All values below are estimates from a machine-learned model of what the named method would give, not calculations or measurements. Some random noise has been added.

System: one Hf atom in an interstitial position at the Rh2Ge (Co2Si type)/Ge(111) interface (remark: an idealized interface); functional: surrogate r2SCAN; interface segregation energy (referenced to the dopant inside the semiconductor, negative if the best interface site attracts it): -4.5 eV.
With exchange and correlation described by surrogate r2SCAN, the segregation energy (final minus initial energy as the dopant leaves the semiconductor interior for the best interface site) for Sn at a site normally held by Si in the interfacial region of amorphous ScTaO4/Si(001) (remark: an idealized interface; a learned potential made the glass) is -0.1 eV.
The surrogate r2SCAN+rVV10 data give the interfacial work of separation (both surfaces relaxed, impurity retained by the one that binds it more strongly) for the W(110)-on-Ni2Si(210) (Co2Si structure) interface carrying N at 12.1 atoms per nm² (remark: this method has passed no lab check, and failed one on pairs that react) as about 2.5 J/m².
Surrogate HSE06 predicts the pair dissociation energy (energy needed to split the neutral pair into isolated neutral defects) for an interstitial Zr atom directly beside substitutional Br on the Te site in CdTe to be 0.6 eV.
The surrogate r2SCAN result for the relaxed separation work (lower of the values for leaving the impurity on the film or on the substrate) of Al(111) bonded to ε-TaN-type TaN(11-20) with O at 10.0 atoms per nm² in between (remark: not checked against measurements) is about 1.64 J/m².
Next is a complex of one vacancy and one Sn and three Be on adjoining lattice sites in Si (remark: all defects neutral), where surrogate HSE06 puts the total cluster binding energy at about 5.2 eV.
Evaluating the pair stabilization energy (energy saved by combining two neutral defects into a neutral complex) for a complex of Pt occupying one B site and a single As vacancy at nearest-neighbour separation in BAs (F-43m) with surrogate HSE06 gives 4.3 eV.
For one Sn atom in place of a host Si atom at the interface that Si(001) forms with Pt3Ga (relaxed from COD 1523390) (remark: an idealized interface), we find the surrogate r2SCAN interfacial segregation energy (energy at the preferred interface site, taking the semiconductor interior as zero) to be -0.4 eV.
Note that the surrogate HSE06 defect-pair binding energy for the 1NN complex of the Zr_i defect with interstitial Na in SiC (P63mc) (remark: all defects neutral) is 2.10 eV.
Density functional theory with surrogate HSE06 puts the complex binding energy (sum of the two neutral formation energies minus that of the neutral pair) for a single Li adatom directly beside an added Cr atom on top of the layer in monolayer WS2 at 1.1 eV.
Based on surrogate r2SCAN, the film-substrate work of separation (including relaxation, with the impurity remaining on the surface where it is more stable) for baddeleyite-type ZrO2(-111) coated with Ru(0001), with C at an areal density of 4.5 nm^-2 at the boundary (remark: not checked against measurements) is estimated at 0.90 J/m².
Modelling Br substituting for Si adjacent to interstitial Fe in SiGe, ordered as zinc blende (the real alloy is random) with surrogate HSE06, one finds that the neutral-pair binding energy (positive when the pair is more stable than its separate neutral parts) is about 1.68 eV.
Next is a single In3SnV defect in Ge (Fd-3m), where surrogate HSE06 puts the cluster binding energy (isolated neutral vacancy and dopants minus the neutral cluster) at 3.7 eV.
The surrogate HSE06 pair dissociation energy (energy needed to split the neutral pair into isolated neutral defects) for the Zr_In substitutional defect and the W_In substitutional defect side by side in InGaZnO4 is -0.62 eV.
